The numbers that follow are not calculations or measurements: all are machine-learned estimates of what the specified method would give. Some random noise has been added.

Within ML-HSE06, the interstitial-to-cluster binding energy for interstitial vanadium attached to a vacancy decorated with two Ga on adjacent substitutional sites in Si (remark: all defects neutral) comes to 2.4 eV.
Here the pair stabilization energy (energy saved by combining two neutral defects into a neutral complex) for one Al atom in place of a host Ge atom adjacent to substitutional Br on the Si site in SiGe, ordered as zinc blende (the real alloy is random) is given by ML-HSE06 as 2.2 eV.
The entry for the vanadium interstitial with the Al monovacancy as its nearest neighbour in AlAs (F-43m) records the ML-HSE06 neutral-pair binding energy as 4.79 eV.
Turning to a vacant Sb site with an interstitial Nb atom as its nearest neighbour in GaSb (remark: all defects neutral), the ML-HSE06 binding energy amounts to 2.3 eV.
The predicted binding energy (energy released when two neutral defects form a neutral pair) for Nb at an interstitial site paired with Sn substituting for Ti at nearest-neighbour distance in SrTiO3, using ML-HSE06, is 0.52 eV.
